Estimates for ideal, clean interfaces

When orthorhombic V3B4(001)/hexagonal Li3N(11-20) is calculated with ML-r²SCAN+rVV10 (remark: this method failed a lab check: work of separation), the ideal work of separation is 2.9 J m⁻².

When tetragonal HfH2(112)/cubic Mo(100) is calculated with ML-r²SCAN+rVV10, the ideal work of separation is 4.4 J m⁻².

When tetragonal CoPt(101)/cubic LaRh2(111) is calculated with ML-r²SCAN+rVV10, the ideal work of separation is 3.2 J m⁻².

We ran ML-r²SCAN+rVV10 on rhombohedral Ni3C(11-23)/orthorhombic Ni2Si(100) and found that its ideal work of separation is 3.9 J m⁻².

We ran ML-r²SCAN+rVV10 on hexagonal Mo2GaC(0001)/cubic InP(111)A (remark: this method failed a lab check: work of separation) and found that its ideal work of separation is 3.4 J m⁻².

When hexagonal ThNi2(10-10)/hexagonal Zr(0001) is calculated with ML-r²SCAN+rVV10, the ideal work of separation is 4.5 J m⁻².

We ran ML-r²SCAN+rVV10 on tetragonal Sn(101)/cubic PbSe(100) (remark: this method failed a lab check: work of separation) and found that its ideal work of separation is 0.6 J m⁻².

When tetragonal Sr2TiO4(001)/tetragonal PbTiO3(210) is calculated with ML-r²SCAN+rVV10, the ideal work of separation is 1.6 J m⁻².

When P63/mmc Co(10-10) on Pm-3n V3Ge(100) is calculated with ML-r²SCAN+rVV10, the ideal work of separation is 4.1 J m⁻².

We ran ML-r²SCAN+rVV10 on rhombohedral BiFeO3(11-20)/cubic InSb(110) and found that its ideal work of separation is 0.7 J m⁻².

We ran ML-r²SCAN+rVV10 on Pnma BaI2(001) on I-42d ZnCN2(100) and found that its ideal work of separation is 0.7 J m⁻².

We ran ML-r²SCAN+rVV10 on cubic HoTl(100)/cubic BN(110) (remark: this method failed a lab check: work of separation) and found that its ideal work of separation is 2.1 J m⁻².